Estimated by a model fitted to DFT

With ML-predicted r2SCAN+rVV10, we obtain for Be (0001) [P6_3/mmc] on top of Co2Al9 (101) [P2_1/c] a work of separation of 2.83 J/m². With ML-predicted r2SCAN+rVV10, we obtain for Hf(0001) on Si2N2O(110) (sinoite structure) (remark: this method failed its lab check) a work of separation of 2.77 J/m². Calculations on Pd (100) [Fm-3m] on top of Ni2In3 (10-10) [P-3m1] with ML-predicted r2SCAN+rVV10 yield a work of separation of 3.45 J/m². Calculations on Fm-3m ThSe(100) on P63/mmc V2AlC(10-10) with ML-predicted r2SCAN+rVV10 yield a work of separation of 1.56 J/m². With ML-predicted r2SCAN+rVV10, we obtain for Fm-3m BaO(100) on R-3m Ca2AsI(10-14) a work of separation of 0.6 J/m². With ML-predicted r2SCAN+rVV10, we obtain for TiSb2 (101) [I4/mcm] on top of AlInP2 (100) [P-4m2] [zincblende (110)] (remark: this method failed a lab check: work of separation) a work of separation of 1.07 J/m². With ML-predicted r2SCAN+rVV10, we obtain for Ti2AlN (0001) [P6_3/mmc] on top of Ni2In3 (01-11) [P-3m1] a work of separation of 3.33 J/m². Calculations on ZrTe2 (0001) [P-3m1] on top of Ni (100) [Fm-3m] with ML-predicted r2SCAN+rVV10 yield a work of separation of 1.65 J/m². Calculations on P63/mmc Zr(10-11) on P-3m1 SrMg2N2(0001) with ML-predicted r2SCAN+rVV10 (remark: this method failed a lab check: work of separation) yield a work of separation of 1.99 J/m². With ML-predicted r2SCAN+rVV10, we obtain for SrCN2 (11-20) [R-3m] on top of ZnSb2O6 (101) [P4_2/mnm] a work of separation of 0.93 J/m². With ML-predicted r2SCAN+rVV10, we obtain for ZrNi3 (10-10) [P6_3/mmc] on top of CuInS2 (110) [I-42d] (remark: this method failed a lab check: work of separation) a work of separation of 2.18 J/m². Calculations on Li (100) [Im-3m] on top of Cu (110) [Fm-3m] with ML-predicted r2SCAN+rVV10 yield a work of separation of 2.19 J/m².